Machine-learning estimates, not calculations

SrRuO$_{3}$(010)/Sr$_{3}$Sn$_{2}$O$_{7}$(100) stack
functional: ML-estimated r2SCAN+rVV10
remark: this method failed a lab check: work of separation
ideal work of separation (W$_{sep}$): 3.1 J/m2

I4/mmm TiAl3(101) on F-43m CdSe(110)
functional: ML-estimated r2SCAN+rVV10
remark: this method failed a lab check: work of separation
ideal work of separation (W$_{sep}$): 1.7 J/m2